glassy NbSbTeSe (atomic ratio Nb:Sb:Te:Se = 15:29:23:33) was studied in ML-r²SCAN+rVV10 (remark: a learned potential made the glass), where its elastic modulus (E) equals 25.6 GPa. Within ML-r²SCAN+rVV10, glassy SiTeSe (atomic ratio Si:Te:Se = 19:40:41) (remark: a learned potential made the glass) is found to have an elastic modulus (E) of 14.3 GPa. glassy Si–Al–W–O (25.9 at.% Si, 5.7 at.% Al, 2 at.% W and 66.4 at.% O) was studied in ML-r²SCAN+rVV10 (remark: a learned potential made the glass), where its elastic modulus (E) equals 66 GPa. glassy Al–La–O–N (27.9 at.% Al, 16.4 at.% La, 34 at.% O and 21.7 at.% N) was studied in ML-r²SCAN+rVV10 (remark: a learned potential made the glass), where its elastic modulus (E) equals 115 GPa. Within ML-r²SCAN+rVV10, glassy Y–Zr–Ta–O (20.1 at.% Y, 10.8 at.% Zr, 5 at.% Ta and 64.2 at.% O) (remark: a learned potential made the glass) is found to have an elastic modulus (E) of 121 GPa. Within ML-r²SCAN+rVV10, glassy Zr–Bi–La–O (21.1 at.% Zr, 8.9 at.% Bi, 5.7 at.% La and 64.2 at.% O) (remark: a learned potential made the glass) is found to have an elastic modulus (E) of 95 GPa. glassy Al–La–O (26.8 at.% Al, 13.2 at.% La and 60 at.% O) was studied in ML-r²SCAN+rVV10 (remark: a learned potential made the glass), where its elastic modulus (E) equals 105 GPa. Within ML-r²SCAN+rVV10, glassy Ga–Ca–Sn–O (23.7 at.% Ga, 17.2 at.% Ca, 2.2 at.% Sn and 57 at.% O) (remark: a learned potential made the glass) is found to have an elastic modulus (E) of 89 GPa. Within ML-r²SCAN+rVV10, amorphous Ti33Si28Ge22Se17 oxide (remark: a learned potential made the glass) is found to have an elastic modulus (E) of 58 GPa. amorphous Te51Si42Al7 oxide was studied in ML-r²SCAN+rVV10 (remark: a learned potential made the glass), where its elastic modulus (E) equals 52.6 GPa. glassy TaBH (atomic ratio Ta:B:H = 3:52:45, 1.470 g/cc) was studied in ML-r²SCAN+rVV10 (remark: a learned potential made the glass), where its elastic modulus (E) equals 67 GPa. Within ML-r²SCAN+rVV10, amorphous Si89N11 at 2.292 g/cm³ (remark: a learned potential made the glass) is found to have an elastic modulus (E) of 120 GPa.